Surrogate-model predictions

surrogate HSE06 predicts that Be on Hf's site next to Sr on Hf's site in monoclinic HfO2 in P21/c has a binding energy (positive if they attract) (between neutral defects) of 2.13 eV.